Machine-learning estimates, not calculations

ML-estimated r2SCAN+rVV10 predicts that Ti5Se4(110) covered by WB(001) has an interface separation energy of 1.66 J/m^2.
ML-estimated r2SCAN+rVV10 predicts that Al3Sc(111) on top of V-terminated SrVO3(001) (remark: this method has passed no lab check, and failed one on pairs that react) has a work of interfacial separation per unit area of 1.94 J/m^2.
ML-estimated r2SCAN+rVV10 gives LaCuO2(11-20) covered by Hf3Ge2(110) (remark: this method failed a lab check: work of separation) an interface separation energy of 1.76 J/m^2.
ML-estimated r2SCAN+rVV10 gives V3B2(100) covered by TaB2(10-11) an interface separation energy of 4.44 J/m^2.